Estimated by a model fitted to DFT

estimated HSE06 run on zinc-blende GaP (space group F-43m), vacancy on the Ga site beside a Nb_Ga substitution finished: complex binding energy for total charge -2 = 1.29 eV
ML-estimated HSE06 run on zinc-blende AlAs (space group F-43m), vacant Al site and Ga substituting for Al on neighbouring sites finished: binding energy for Ga_Al(0) + v_Al(-1) → Ga_Al–v_Al(-1) = 0.1 eV
surrogate HSE06 run on polar orthorhombic HfO2, N on O's site next to Nb on Hf's site finished: binding energy (positive if they attract) (N_O(-1) + Nb_Hf(-4) → N_O–Nb_Hf(-5)) = -0.48 eV
ML-HSE06 run on wurtzite GaN (space group P63mc), nearest-neighbor pair of a scandium atom occupying a gallium site and a calcium atom occupying a gallium site finished: stabilization energy of the pair in Ca_Ga(-1) + Sc_Ga(0) → Ca_Ga–Sc_Ga(-1) = 0 eV
ML-estimated HSE06 run on 4H-carborundum, complex of a Ga substitutional on Si and a vanadium interstitial finished: binding energy (positive if they attract) (Fermi level at the valence band's top) = 1.62 eV
estimated HSE06 run on argutite (GeO2), P_O-Ti_Ge complex finished: binding energy (positive if they attract) (P_O(-1) + Ti_Ge(0) → P_O–Ti_Ge(-1)) = -0.19 eV
ML-estimated HSE06 run on zircon (ZrSiO4), Na in place of one Zr atom beside a Mg atom occupying a Zr site finished: stabilization energy of the pair in Mg_Zr(-2) + Na_Zr(-2) → Mg_Zr–Na_Zr(-4) = -0.67 eV
ML-predicted HSE06 run on wurtzite AlN, Cd_Al-N_i complex finished: reaction energy gain for Cd_Al(0) + N_i(+2) → Cd_Al–N_i(+2) = 1.6 eV
estimated HSE06 run on bixbyite Y2O3, nearest-neighbour pair of an interstitial N atom and the C_Y substitutional defect finished: binding energy (positive if they attract) (C_Y(-1) + N_i(-1) → C_Y–N_i(-2)) = 2.81 eV
ML-estimated HSE06 run on crystalline InGaZnO4, with Ga and Zn ordered in rows, first-neighbour pair formed by Mg at a site normally held by Zn and the W_Zn substitutional defect finished: fixed-charge binding energy (q = +2) = 0 eV
surrogate HSE06 run on θ-Al2O3, O at an interstitial site and Fe at an interstitial site side by side finished: neutral binding energy = 3.02 eV
estimated HSE06 run on rock-salt MgO, complex of the Zr_Mg substitutional defect and the Cl interstitial at nearest-neighbour separation finished: charge-conserving binding energy for Zr_Mg(0) + Cl_i(-1) → Zr_Mg–Cl_i(-1) = 0.75 eV
surrogate HSE06 run on cubic Sc2O3, Sn on the Sc sublattice immediately neighbouring one C atom in place of a host Sc atom finished: binding energy for all-neutral constituents = 2.14 eV
ML-HSE06 run on diamond, interstitial Fe next to interstitial K finished: complex binding energy, Fe_i(-1) + K_i(+1) → Fe_i–K_i(0) = 2.09 eV
surrogate HSE06 run on HfZrO4 (space group Pc), first-neighbour pair formed by the Ga-on-Hf substitution and one Sc atom in place of a host Zr atom, an ordered alloy finished: binding energy associated with Ga_Hf(0) + Sc_Zr(0) → Ga_Hf–Sc_Zr(0) = 0.81 eV
estimated HSE06 run on α-quartz SiO2, Fe in place of one Si atom next to a vacancy on the Si site finished: binding energy of the neutral pair = 1.69 eV